# A fitted model's guesses for materials that may not exist

ML-r²SCAN predicts that Ba₈Ag₂Zn (C2/m, monoclinic) has a Fermi velocity v_F (rms) of 2.21 ×10⁵ m/s.
ML-r²SCAN predicts that SrSmZn₂Ge₂Rh₂ (Cmcm, orthorhombic) has a Fermi velocity v_F (rms) of 4.64 ×10⁵ m/s.
ML-r²SCAN predicts that Mg₂Pd₇In₂ (Imm2, orthorhombic) has a Fermi velocity v_F (rms) of 6.99 ×10⁵ m/s.
ML-r²SCAN predicts that Y₄V₂Al₅ (Cmmm, orthorhombic) has a Fermi velocity v_F (rms) of 2.93 ×10⁵ m/s.
ML-r²SCAN gives Sr₂NiGe₃ (Pmm2, orthorhombic) a Fermi velocity v_F (rms) of 4.84 ×10⁵ m/s.
ML-r²SCAN gives Zr2MgAs (Amm2) a Fermi velocity v_F (rms) of 3.87 ×10⁵ m/s.
ML-r²SCAN predicts that Zr₅B₈Sb₂ (P6̄m2, hexagonal) has a Fermi velocity v_F (rms) of 5.31 ×10⁵ m/s.
ML-r²SCAN gives Sc₄Ga₄Cu₆Pt (Cmcm, orthorhombic) a Fermi velocity v_F (rms) of 3.90 ×10⁵ m/s.
ML-r²SCAN gives TiScZn6 (P-6m2) a Fermi velocity v_F (rms) of 4.39 ×10⁵ m/s.
ML-r²SCAN predicts that BaSr₄In₂ (R3̄m, rhombohedral) has a Fermi velocity v_F (rms) of 1.98 ×10⁵ m/s.
ML-r²SCAN predicts that Mg₂Rh₅Si₂Sb (P4/mbm, tetragonal) has a Fermi velocity v_F (rms) of 5.24 ×10⁵ m/s.
ML-r²SCAN predicts that TiMnRhSn (F4̄3m, cubic) has a Fermi velocity v_F (rms) of 2.22 ×10⁵ m/s.